Estimates from a network trained on simulations for known or invented materials

(0001)-oriented hexagonal AlHf₃N₂ surface in P6₃/mmc; ML-r²SCAN+rVV10; work function 4.54 eV
CdS(0001̄) covered by Ti₂Ga₃; ML-DFT (r2SCAN); interface energy 0.07 J/m²
rhombohedral Ca₃Ta₈In in R3m; ML-DFT (r2SCAN); shear modulus 36.7 GPa
N-terminated diamond(001) covered by Mg₂Au; ML-r²SCAN with HSE06 band edges (remark: this method failed a lab check); electron barrier 3.36 eV
I4/mmm Pt₂Si(112) on a P3₁21 Te(101̄0) substrate; ML-r²SCAN+rVV10 (remark: this method failed a lab check); work of separation 1.20 J/m²
Fm3̄m SrS(100)/P4₁2₁2 SiO₂(001) interface, coincidence cell 2; ML-r²SCAN+rVV10 with HSE06 band edges; valence offset (film less substrate) 2.75 eV
a-Ta₀.₇Tm₀.₃O₂.₂ on a 4H-SiC substrate; ML-r²SCAN with hybrid band edges (remark: a learned potential made the glass; this method failed a lab check; 4f levels left out); electron barrier 0.34 eV
amorphous Sc0.6Pr0.4O1.5 on GaN; ML-r²SCAN with hybrid band edges (remark: a learned potential made the glass; this method failed a lab check; 4f levels left out); electron barrier 1.64 eV
triclinic Hf₂V₂O₈(SeO₄) in P1̄; ML-DFT (r2SCAN); mean electron mass 3.7 electron masses
tetragonal Cd₂ZrTiO₆ in P4mm, vacancy on the O sublattice (V_O), in the growth that favours it most; ML-r²SCAN with HSE06 band edges (remark: further charges may be stable); formation energy with Fermi level in mid gap -0.95 eV
ScCu3In2 in C2/m, (111) surface; ML-RPBE; adsorption energy of Cl by RPBE -1.82 eV
triclinic C₁₀H₁₂FZrO₃ in P1̄; ML-r²SCAN+rVV10; hole mass 9.1 m_e